Estimates for ideal, clean interfaces

Task: estimate the surrogate r²SCAN+rVV10 result for NbC(100)/Ta2C(0001).
Answer: ideal work of separation 4.29 J/m²

Q: What does surrogate r²SCAN+rVV10 give for Ba(110)/ZnAl2O4(001) (remark: this method failed a lab check: a work of adhesion's change between two substrates)?
A: The ideal work of separation is 1.46 J/m².

Q: What does surrogate r²SCAN+rVV10 give for P63/mmc Ti2InN(0001) on Cc Cu2SiS3(010) (remark: this method failed a lab check: work of separation)?
A: The ideal work of separation is 3.5 J/m².

Task: estimate the surrogate r²SCAN+rVV10 result for V3S(101)/FePt(001).
Answer: ideal work of separation 4.67 J/m²

Q: What does surrogate r²SCAN+rVV10 give for PdGa(110)/Ta(100)?
A: The ideal work of separation is 3.93 J/m².

Task: estimate the surrogate r²SCAN+rVV10 result for NdPt2(110)/Fe(100).
Answer: ideal work of separation 3.3 J/m²

Task: estimate the surrogate r²SCAN+rVV10 result for YPd3(100)/NaI(100) (remark: this method failed a lab check: work of separation).
Answer: ideal work of separation 0.81 J/m²

Q: What does surrogate r²SCAN+rVV10 give for Ia-3 AgSbF6(110) on F-43m HoAuSn(110)?
A: The ideal work of separation is 2.91 J/m².

Task: estimate the surrogate r²SCAN+rVV10 result for MoSi2(110)/Ir(100).
Answer: ideal work of separation 5.45 J/m²

Task: estimate the surrogate r²SCAN+rVV10 result for Co2MnSn(111)/t-ZrO2(101) (remark: this method failed a lab check: work of separation).
Answer: ideal work of separation 1.91 J/m²

Q: What does surrogate r²SCAN+rVV10 give for Fm-3m LiF(100) on P4/nmm NdSF(001)?
A: The ideal work of separation is 0.35 J/m².

Task: estimate the surrogate r²SCAN+rVV10 result for Au(110)/YSi(010).
Answer: ideal work of separation 3.14 J/m²

Q: What does surrogate r²SCAN+rVV10 give for SrPd5(0001)/Sr2TiO4(001) (remark: this method failed a lab check: work of separation)?
A: The ideal work of separation is 1.22 J/m².

Task: estimate the surrogate r²SCAN+rVV10 result for P6/mmm HfB2(11-20) on Cmcm CaTi2O4(001).
Answer: ideal work of separation 2.37 J/m²

Task: estimate the surrogate r²SCAN+rVV10 result for PtSn2(111)/CaTiO3(010) (remark: this method failed a lab check: work of separation).
Answer: ideal work of separation 0.77 J/m²

Task: estimate the surrogate r²SCAN+rVV10 result for VNi3(101)/AgScSe2(0001) (remark: this method failed a lab check: work of separation).
Answer: ideal work of separation 2.18 J/m²

Task: estimate the surrogate r²SCAN+rVV10 result for VH2(110)/InGaO3(11-20) (remark: this method failed a lab check: work of separation).
Answer: ideal work of separation 2.37 J/m²

Task: estimate the surrogate r²SCAN+rVV10 result for I4/mmm Mn2Au(110) on P4/nmm LaOF(101) (remark: this method failed a lab check: work of separation).
Answer: ideal work of separation 0.95 J/m²

Q: What does surrogate r²SCAN+rVV10 give for HfSiS(001)/ScS(100)?
A: The ideal work of separation is 1.41 J/m².

Q: What does surrogate r²SCAN+rVV10 give for YMg(110)/TiO2(101) [I41/amd] (remark: this method failed a lab check: work of separation)?
A: The ideal work of separation is 2.28 J/m².

Q: What does surrogate r²SCAN+rVV10 give for P3121 GeO2(10-10) on Pnma LaRhO3(110)?
A: The ideal work of separation is 2.25 J/m².

Q: What does surrogate r²SCAN+rVV10 give for TiN(100)/LiPd(10-10)?
A: The ideal work of separation is 1.96 J/m².

Q: What does surrogate r²SCAN+rVV10 give for CuGaSe2(101)/ZnGeAs2(101)?
A: The ideal work of separation is 0.63 J/m².

Task: estimate the surrogate r²SCAN+rVV10 result for V3B2(110)/ferroelectric orthorhombic HfO2(110) (remark: this method failed a lab check: work of separation).
Answer: ideal work of separation 2.82 J/m²